Machine-learning estimates, not calculations

{"formula": "Lu(10-10)/TiSi(110)", "xc": "ML-r²SCAN+rVV10", "work of separation [J m⁻²]": 2.93}
{"formula": "PmPo(100)/CoSi(100)", "xc": "ML-r²SCAN+rVV10", "work of separation [J m⁻²]": 2.27}
{"formula": "InSe(0001) (P6_3/mmc)/CaBr2(010)", "xc": "ML-r²SCAN+rVV10", "work of separation [J m⁻²]": 0.13}
{"formula": "Pnma PtGe(001) on I-42d ZnSnP2(100)", "xc": "ML-r²SCAN+rVV10", "remark": "this method failed a lab check: work of separation", "work of separation [J m⁻²]": 1.42}
{"formula": "Cu3Ge(001)/SiGe(110)", "xc": "ML-r²SCAN+rVV10", "remark": "this method failed a lab check: work of separation", "work of separation [J m⁻²]": 1.97}
{"formula": "Cr3C2(101)/WS2(0001)", "xc": "ML-r²SCAN+rVV10", "remark": "this method failed a lab check: work of separation", "work of separation [J m⁻²]": 0.96}
{"formula": "P4/mmm CoPt(001) on F-43m GaAs(100)", "xc": "ML-r²SCAN+rVV10", "remark": "this method failed a lab check: work of separation", "work of separation [J m⁻²]": 3.1}
{"formula": "HfSiO4(100)/CuRhO2(10-14)", "xc": "ML-r²SCAN+rVV10", "work of separation [J m⁻²]": 1.04}
{"formula": "NiGe(111) (MnP type)/W(110) interface", "xc": "ML-r²SCAN+rVV10", "remark": "this method has passed no lab check, and failed one on pairs that react", "work of separation [J m⁻²]": 4.18}
{"formula": "TaTe2(20-1)/Cu3Au(100)", "xc": "ML-r²SCAN+rVV10", "work of separation [J m⁻²]": 1.43}
{"formula": "P21/m TiS3(101) on Fm-3m SrTe(100)", "xc": "ML-r²SCAN+rVV10", "work of separation [J m⁻²]": 0.35}
{"formula": "Al2O3(01−12) (corundum structure)/Cu(001) interface", "xc": "ML-r²SCAN+rVV10", "remark": "this method failed a lab check: a work of adhesion's change between two substrates", "work of separation [J m⁻²]": 1.14}
{"formula": "TaN(001) (rock salt structure)/La(001) interface", "xc": "ML-r²SCAN+rVV10", "remark": "this method has passed no lab check, and failed one on pairs that react", "work of separation [J m⁻²]": 1.99}
{"formula": "DyH2(111)/NbSi2(10-10)", "xc": "ML-r²SCAN+rVV10", "work of separation [J m⁻²]": 2.27}
{"formula": "HfB2(0001)/Ti(10-11)", "xc": "ML-r²SCAN+rVV10", "work of separation [J m⁻²]": 6.98}
{"formula": "CuAu3(110)/Pb(110)", "xc": "ML-r²SCAN+rVV10", "work of separation [J m⁻²]": 1.82}